Learned estimates of DFT results for possibly hypothetical materials (not simulated directly):

Q: What does ML-DFT-r2SCAN give for Sr2MgWN4 (space group I-4m2)?
A: The electron effective mass m_n* (density of states) is 1.0 m₀.

Task: estimate the ML-r²SCAN+rVV10 result for Ca6Sb2AsP (space group P21/c).
Answer: electron effective mass m_n* (density of states) 0.6 m₀

Q: What does ML-r²SCAN+U give for Mo(MnO)2(SbO4)2 (space group P21/c)?
A: The electron effective mass m_n* (density of states) is 3 m₀.

Q: What does ML-DFT-r2SCAN give for Pb4Cu(MoO4)2(OH)6 (space group P21/m)?
A: The electron effective mass m_n* (density of states) is 10 m₀.